These calculated values have been blurred a little, so none is exact.

Approximate DFT-r2SCAN predicts the solute–vacancy binding energy E_b (E_b > 0 for attraction) for vacancy-assisted diffusion of substitutional Ga on Ni sites in nickel (Ni) to be about 0.1 eV.
Checked the approximate DFT-r2SCAN 3D migration barrier for vacancy-assisted diffusion of substitutional Nb on Al sites in aluminum (Al) and got 2.3 eV.
The upper-bound estimate of the (0 1 0) in-plane migration energy barrier for diffusion of interstitial Ti in polar orthorhombic hafnium oxide (+2 charge state, unpaired electrons: 2) (remark: r2SCAN's barrier changed by +0.40 eV from the smaller supercell to the larger, so it may not be converged in the cell's size; If the spin changes on the way, to 0 unpaired electrons, the barrier in r2SCAN could be as low as 2.57 eV), according to approximate DFT-r2SCAN, is about 3.28 eV.
Within approximate DFT-r2SCAN, the (0/+) level relative to the valence band maximum for an Al–Mn defect pair (Al_{Ga}–Mn_{Ga}) in gallium nitride (GaN) comes to about 1.03 eV.
Estimated energy of the highest-lying transition state in which the impurity atom moves for vacancy-assisted diffusion of substitutional F on O sites in α-quartz germanium dioxide (+3 charge state) (remark: The guest and the vacancy have formal charges of one sign, so they may repel, and be kept together only by the definition; In r2SCAN a form with the empty site further from the guest, or the host further rearranged, lies up to 0.2 eV below the lowest compact form) (approximate DFT-HSE06): about 2.4 eV.
Turning to a vacancy–H defect pair (Vac_{Si}–Hᵢ) in tetragonal hafnium silicate (HfSiO₄) (I4₁/amd) (remark: the host may rearrange around v_Si–H_i(0)), the approximate DFT-r2SCAN (3−/0) level relative to the valence band maximum amounts to about 2.09 eV.
Checked the approximate r2SCAN+rVV10 with HSE06 band edges VBM of SnSe₂ relative to Ca₄P₂O for P-3m1 SnSe2(0001) on I4/mmm Ca4P2O(001) and got about -0.8 eV.
Property: association energy (O_{S}⁰ + Re_{W}⁺ -> (O_{S}–Re_{W})⁺, positive if bound); system: an O–Re defect pair (O_{S}–Re_{W}) in 2H-tungsten disulfide (P6₃/mmc) (remark: the donor level of Re_W is probably too deep); approximate DFT-r2SCAN value: about -0.2 eV.
Applied to In replacing Al or Ga at the interface of Al₀.₂₅Ga₀.₇₅As grown on GaAs(001) (1.56 × 10¹⁴ atoms per square centimeter), approximate DFT-HSE06 gives the E(Ga site, 2nd Al₀.₂₅Ga₀.₇₅As atomic layer) − E(main interface site) as about 0.0 eV.
For reference, the approximate r2SCAN+rVV10 with HSE06 band edges CBM of ZnSiAs₂ relative to InS for a film of tetragonal ZnSiAs₂(110) on orthorhombic InS(100) is 1.03 eV.
In approximate DFT-HSE06, the (0/+) level relative to the valence band maximum associated with a Lu–Li defect pair (Lu_{Hf}–Liᵢ) in baddeleyite-type hafnium oxide is about 0.30 eV.
